Formula & Method & Remark & Valence offset (film less substrate) [eV] \\
\hline
cubic BeSe(110)/orthorhombic ScAlN$_{2}$(100) [wurtzite (11-20)] interface & ML-r²SCAN+rVV10 with HSE06 band edges & - & 0.77 \\
P-3m1 CaMg2As2(10-11) on Fd-3m ZnCr2O4(100) & ML-r²SCAN+rVV10 with HSE06 band edges & - & 2.02 \\
F-43m ZnSe(110) on I4/mmm Bi2O2Se(103) & ML-r²SCAN+rVV10 with HSE06 band edges & - & 0.18 \\
Fm-3m CaSe(100) on R-3 MgPdF6(21-3-2) & ML-r²SCAN+rVV10 with HSE06 band edges & - & 3.40 \\
R-3m Bi2Te2S(0001) on R-3c InBO3(10-14) & ML-r²SCAN+rVV10 with HSE06 band edges & - & 2.58 \\
cubic KI(100)/tetragonal Cu$_{2}$ZnSnS$_{4}$(100) interface & ML-r²SCAN+rVV10 with HSE06 band edges & - & 0.22 \\
orthorhombic Si$_{2}$CN$_{4}$(100)/cubic FeS$_{2}$(100) interface & ML-r²SCAN+rVV10 with HSE06 band edges & - & -0.74 \\
hexagonal MnTe(11-20)/tetragonal CuInS$_{2}$(101) interface & ML-r²SCAN+rVV10 with HSE06 band edges & - & 0.60 \\
orthorhombic OsP$_{2}$(101)/trigonal La$_{2}$O$_{2}$S(0001) interface & ML-r²SCAN+rVV10 with HSE06 band edges & - & 1.86 \\
Fm-3m LiCl(100) on P42/mnm MnO2(100) & ML-r²SCAN+rVV10 with HSE06 band edges & - & 0.21 \\
cubic PbSe(100)/trigonal Pr$_{2}$O$_{2}$Se(0001) interface & ML-r²SCAN+rVV10 with HSE06 band edges & 4f levels left out & 0.68 \\
cubic BaTe(100)/cubic InP(100) interface & ML-r²SCAN+rVV10 with HSE06 band edges & - & -0.33 \\